Compound & Symmetry & Method & Remark & Result \\
\hline
tetragonal Nb$_4$K$_5$Ge$_4$ & I4/m, no. 87 & ML-r2SCAN & - & intraband plasma frequency 1.69 eV \\
Fe$_{0.56}$Co$_{0.29}$Si$_{0.03}$B$_{0.12}$ metallic glass & - & ML-r2SCAN & a learned potential made the glass; the modulus is about 15% above a fully relaxed glass's & Young's modulus (Y) 163 GPa \\